{"compound": "CdLaKBr₆", "space_group": "P-31c", "method": "ML-r2SCAN+rVV10", "electron effective mass m* [m0]": 2.19}
{"compound": "CaGe₄O₁₁", "space_group": "P6₃22", "method": "ML-r2SCAN", "electron effective mass m* [m0]": 2.8}
{"compound": "ZrSr₆Te₃Se₉", "space_group": "P-1", "method": "ML-r2SCAN+rVV10", "electron effective mass m* [m0]": 0.39}
{"compound": "CaCu2F6", "space_group": "I4/mmm", "method": "ML-r2SCAN", "electron effective mass m* [m0]": 2.8}